| compound | method | remark | formation energy [eV/atom] |
|---|---|---|---|
| amorphous Ge22S43Sn35 | ML-r²SCAN+rVV10 | a learned potential made the glass | -0.18 |
| amorphous In0.87Hf0.13O1.565 | ML-r²SCAN+rVV10 | a learned potential made the glass | -2.07 |
| amorphous Ge17Sb28Ga15Te40 | ML-r²SCAN+rVV10 | a learned potential made the glass | -0.04 |
| amorphous Ga0.71Zr0.2Al0.09O1.6 | ML-r²SCAN+rVV10 | a learned potential made the glass | -2.47 |
| amorphous Ge13Sb26Se61 | ML-r²SCAN+rVV10 | a learned potential made the glass | -0.19 |
| amorphous Bi55Ge35Te10 oxide | ML-r²SCAN+rVV10 | a learned potential made the glass | -1.48 |
| amorphous Si80Co13Zr7 oxide | ML-r²SCAN+rVV10 | a learned potential made the glass | -2.92 |
| amorphous Ge20Se14Si18Zn48 | ML-r²SCAN+rVV10 | a learned potential made the glass | 0.00 |
| amorphous Si0.66Zr0.34OxNy (N/(N+O) = 0.34) | ML-r²SCAN+rVV10 | a learned potential made the glass | -2.46 |
| amorphous Zr0.51Hf0.49OxNy (N/(N+O) = 0.5) | ML-r²SCAN+rVV10 | a learned potential made the glass | -2.66 |
| amorphous Ta71Si15La14 oxide | ML-r²SCAN+rVV10 | a learned potential made the glass | -3.13 |
| amorphous B51W34Y15 | ML-r²SCAN | a learned potential made the glass | -0.10 |
| Au25Fe59Ta10W6 glass | ML-r²SCAN | a learned potential made the glass | 0.17 |
| amorphous Si0.75W0.17Zr0.04Al0.04O2.15 | ML-r²SCAN+rVV10 | a learned potential made the glass | -2.81 |
| amorphous Cr85H13P2 | ML-r²SCAN | a learned potential made the glass | 0.35 |
| Fe11Nb3Zr86 glass | ML-r²SCAN+rVV10 | a learned potential made the glass | 0.10 |
| amorphous Ge0.5Zn0.25Zr0.25O1.75 | ML-r²SCAN+rVV10 | a learned potential made the glass | -2.22 |
| amorphous Al0.63Ca0.37O1.315 | ML-r²SCAN+rVV10 | a learned potential made the glass | -3.28 |
| Co26Cr33Fe27Nb14 glass | ML-r²SCAN | a learned potential made the glass | 0.24 |
| amorphous Hf50Mg21Ta16Si13 oxide | ML-r²SCAN+rVV10 | a learned potential made the glass | -3.38 |
| amorphous Ba88Si12 oxide | ML-r²SCAN+rVV10 | a learned potential made the glass | -2.93 |
| amorphous Ge23S47Te30 | ML-r²SCAN+rVV10 | a learned potential made the glass | -0.14 |
| amorphous Ag65Ge23Ni12 oxide | ML-r²SCAN+rVV10 | a learned potential made the glass | -1.03 |
| B16Mo43W41 glass | ML-r²SCAN | a learned potential made the glass | 0.23 |
| amorphous B0.52Si0.48OxNy (N/(N+O) = 0.26) | ML-r²SCAN+rVV10 | a learned potential made the glass | -2.22 |
| amorphous Si0.88Sr0.12O1.88 | ML-r²SCAN+rVV10 | a learned potential made the glass | -3.02 |
| amorphous C34H33La33 (1.772 g/cc) | ML-r²SCAN+rVV10 | a learned potential made the glass | -0.45 |
| amorphous As24Sc23Se53 | ML-r²SCAN+rVV10 | a learned potential made the glass | -0.80 |
| amorphous Zn55Hf26Zr12Sn7 oxide | ML-r²SCAN+rVV10 | a learned potential made the glass | -2.55 |
| amorphous Ge28Sb14Se39Te19 | ML-r²SCAN+rVV10 | a learned potential made the glass | -0.10 |
| amorphous Al60Y40 oxynitride with 11% N | ML-r²SCAN+rVV10 | a learned potential made the glass | -3.25 |
| amorphous La0.77Ta0.14Pb0.09O1.595 | ML-r²SCAN+rVV10 | a learned potential made the glass | -3.45 |